These calculated values have been blurred a little, so none is exact.

For the grain boundary segregation free energy for strontium in titanium at 850 K, the approximate r²SCAN value is -0.6 eV.
With the approximate r2SCAN+rVV10 with HSE06 band edges functional, the barrier height for electrons going from SiC to CdCN2 for R-3m CdCN2(01-12) on F-43m SiC(110) works out to about 1.25 eV.
In approximate HSE06, the migration energy in the (0 0 1) plane associated with Ta_i migration in BeO (P63mc, #186, wurtzite, q=+5) (remark: r2SCAN's barrier changed by +0.32 eV from the smaller supercell to the larger, so it may not be converged in the cell's size; In r2SCAN another form that isn't compact lies up to 0.2 eV below the one that the barrier counts from) is 2.6 eV.
Question: For a Mg-for-Zr substitution adjacent to a Hf-for-Zr substitution in monoclinic ZrO2 (P21/c, #14), what is the metastable (-1/0) charge transition level above the VBM in approximate r²SCAN? Answer: 0.6 eV.
If approximate HSE06 is used for P_Ge at the GaAs/Ge(110) heterointerface (1.46×10¹⁴ cm⁻²), the resulting E(Ge site, interior of Ge) − E(main interface site) is about 0.1 eV.
For a system consisting of the N vacancy adjacent to a Mn-for-Ga substitution in wurtzite GaN, the approximate r²SCAN (0/+1) charge transition level above the VBM is 0.71 eV.
At the approximate r²SCAN level, the unrelaxed work of separation for a film of crystalline NbC on amorphous HfO2 (remark: a learned potential made the glass) is 1.4 J/m2.
Entry for a Sc-for-Si substitution adjacent to a Cl-for-C substitution in 4H-SiC: approximate HSE06 complex binding energy (neutral defects, energy cost of separating the pair) = 3.2 eV.
The approximate HSE06 number for the segregation energy from bulk Si of an interstitial copper impurity at the film-substrate interface of Si0.5Ge0.5 on Si(110) (1.19×10¹⁴ cm⁻²) (remark: the alloy is an ordered stand-in) is about -0.03 eV.
The short answer is that the approximate HSE06 metastable (-1/0) charge transition level above the VBM for a F interstitial defect adjacent to the In vacancy in bixbyite In2O3 (Ia-3, #206) (remark: v_In–F_i(0) can rearrange into a lower defect; the host may rearrange around v_In–F_i(0); v_In–F_i can rearrange into a lower defect) is about 1.8 eV.
This section concerns the Zr–vacancy pair moving on the In sublattice in In2O3 (Ia-3, #206, bixbyite, q=-2), whose E_m (3D) in approximate HSE06 is 3.1 eV.
Here the metastable (+1/+2) charge transition level below the CBM for a H interstitial defect adjacent to a H interstitial defect in rhombohedral LaAlO3 (R-3c, #167) is given by approximate HSE06 as 1.1 eV.
Within approximate r²SCAN, the band offset shift (In0.5Al0.5As − InP) for a substitutional Ga impurity (Al or In site) at the In0.5Al0.5As/InP(001) interface (0.72×10¹⁴ cm⁻²) comes to 0.0 eV.
Approximate r²SCAN predicts the lowest calculated energy vs. the NN pair (charge 0, separation 4.81 Å) for a N-for-O substitution adjacent to a F-for-O substitution in ferroelectric orthorhombic HfO2 to be about 0.4 eV.
We report the approximate HSE06 (0/+2) charge transition level below the CBM for a Ga interstitial adjacent to a Mg-for-Ga substitution in monoclinic Ga2O3 as -0.15 eV.
